Approximate values: calculated results with some random noise added.

With the approximate HSE06 hybrid DFT functional, the segregation energy (from the interior of In0.5Al0.5P) for substitutional Be on the Al, Ga or In site at the In0.5Al0.5P/In0.5Ga0.5P(001) heterointerface (1.55×10¹⁴ atoms/cm²) works out to -0.23 eV.
The approximate HSE06 hybrid DFT result for the segregation energy (from the interior of AlAs) of AlAs on GaAs(001) with H incorporated interstitially at the interface (1.56×10¹⁴ atoms/cm²) (remark: a nearly equal site gives another shift) is about 0.04 eV.
The approximate r2SCAN meta-GGA functional places the segregation energy (from the interior of Ge) for the Ge/Si(110) heterostructure with an interfacial Ge or Si atom replaced by C (1.59×10¹⁴ atoms/cm²) at -0.3 eV.
The short answer is that the approximate r2SCAN meta-GGA segregation energy (from the interior of Al0.5Ga0.5As) for the Al0.5Ga0.5As/GaAs(001) heterostructure with an interfacial As atom replaced by Te (0.78×10¹⁴ atoms/cm²) is -0.02 eV.
The table lists the approximate HSE06 hybrid DFT segregation energy (from the interior of Si0.25Ge0.75) for C in place of Ge or Si at the interface of Ge on Si0.25Ge0.75(001) (1.59×10¹⁴ per cm²) (remark: the alloy is an ordered stand-in) as about -0.04 eV.
